Estimated by a model fitted to DFT

cubic NiAl (110)/cubic LiBr (100) / ML-r2SCAN+rVV10 (remark: this method failed a lab check: work of separation) / work of separation W_sep: 0.28 J/m2
rhombohedral HgIn (01-12)/orthorhombic MgNb2O6 (100) / ML-r2SCAN+rVV10 (remark: this method failed a lab check: work of separation) / work of separation W_sep: 0.97 J/m2
Ti (0001) bonded to MoC (10−10) / ML-r2SCAN+rVV10 (remark: this method has passed no lab check, and failed one on pairs that react) / work of separation W_sep: 6.37 J/m2
Pm-3m VTc(110) on P63/mmc Pt2Si3(0001) / ML-r2SCAN+rVV10 / work of separation W_sep: 3.96 J/m2